Q: What does ML-r2SCAN, quasi-harmonic to first order give for CaMg2P2 in P-3m1?
A: The r²SCAN orientation-averaged coefficient of linear thermal expansion at 300 K is 12.6 ppm/K.